Approximate values: calculated results with some random noise added.

This section concerns a Hf–F defect pair (HfGe–FO) in α-quartz GeO2 (P3121, No. 152), whose metastable charge-state transition level (+1/0) referenced to the VBM in approximate HSE06 is about 5.08 eV.
The approximate r2SCAN+rVV10 functional places the work of separation for D8m pentatungsten trisilicide (101) on a ζ-Fe2N-type ditungsten carbide (010) substrate at 5.8 J/m².
Property: maximum E_saddle among steps that move the dopant; system: O migration by the vacancy mechanism in Si (Fd-3m, diamond-cubic, on Si's site, paired with a vacancy of Si, charge 0, unpaired electrons: 2) (remark: If the spin changes on the way, to 0 unpaired electrons, the barrier in r2SCAN could be as low as 1.97 eV; If the spin changes on the way, to 0 unpaired electrons, the barrier in HSE06 could be as low as 2.16 eV; In r2SCAN, in the smaller cell, this record's own spin lies at only 1.89 eV at the highest saddle of the path with 0 unpaired electrons); approximate HSE06 value: 1.55 eV.
According to approximate r2SCAN (VASP, on a learned potential's structure, cutoff ev: 450, mesh ang: 32, semicore: True), the ΔE_seg per defect for the Σ5(310) boundary of molybdenum with its compressed atomic site left vacant equals about -3.04 eV.
The table lists the approximate HSE06 with spin–orbit coupling segregation energy with respect to a bulk site for sample 4 of Si0.5Ge0.5 contacted by amorphous Ti0.50(Si,Ge)0.50 with the Si atom at site 1 of plane 3 (adjacent to 3 Ge and 1 Si) replaced by Al as -0.9 eV.
Using approximate r2SCAN, we find that the activation barrier for migration along the (0 1 0) plane (upper bound) for Cr migration by the interstitial mechanism in HfZrO4 (Pc, ordered ferroelectric, charge +3, unpaired electrons: 3) is 4.2 eV.
The approximate r2SCAN functional places the ΔE_seg (deepest site) for iron in ruthenium at 800 K at -0.31 eV.
According to approximate HSE06, the association energy (> 0 is attractive) for neutral pair from neutral constituents for La on Zr's site next to Ta on Zr's site in monoclinic ZrO2 (P21/c) equals 4.3 eV.
For the maximum E_saddle among steps that move the dopant for vacancy-mediated Hf diffusion on the Ti sublattice in rutile TiO2 (P42/mnm, No. 136, q=-4), the approximate HSE06 value is 2.0 eV.
For Ca on Hf's site in monoclinic HfO2 (P21/c) (remark: the host may rearrange around Ca_Hf(0)), the metastable charge-state transition level (0/-1) referenced to the VBM expected from approximate r2SCAN is 0.9 eV.
With approximate HSE06 with spin–orbit coupling, the conduction-band edge of Si0.96875Sn0.03125 above that of Si0.625Ge0.375 for a Si1−xGex (x = 0.375)/Si1−xSnx (x = 0.03125) heterostructure, (001) orientation, at the in-plane lattice constant of Ge is 0.00 eV.
For reference, the approximate r2SCAN interface segregation energy with respect to a bulk-like site in In0.5Ga0.5As for Te in place of As at the interface of In0.5Al0.5As on In0.5Ga0.5As(001) (0.72×10¹⁴ per cm²) is 0.1 eV.
We consider SnSe on MoSi2N4, for which the approximate r2SCAN+rVV10 with HSE06 band edges conduction-band edge of SnSe above that of MoSi2N4 is about 0.3 eV.
In this work, the lowest calculated energy vs. the NN pair (charge +1, separation 4.91 Å) for a vacancy–Al defect pair (VO–AlZr) in monoclinic ZrO2 at the approximate r2SCAN level is about 0.7 eV.
We consider magnesium sitting on gallium or indium sites where the In0.25Ga0.75As layer meets the underlying GaAs(001) (impurity sheet density 1.56×10¹⁴ cm⁻²), for which the approximate HSE06 E(Ga site, bulk In0.25Ga0.75As) − E(main interface site) is 0.02 eV.
The short answer is that the approximate HSE06 association energy (> 0 is attractive) for neutral pair from neutral constituents for a La–F defect pair (LaHf–FO) in monoclinic ordered Hf0.5Zr0.5O2 (Pc, No. 7, chemically ordered alloy) is about 5.25 eV.
The approximate r2SCAN+rVV10 with HSE06 band edges data give the valence-band edge of KBr above that of BaSiO3 for cubic potassium bromide (100) on high-temperature barium metasilicate (001) as about 0.0 eV.
We report the approximate HSE06 charge-state transition level (+4/+3) referenced to the VBM for a vacancy–S defect pair (VN–SN) in wurtzite AlN (remark: S_N–v_N(+4) may not be converged) as 0.37 eV.
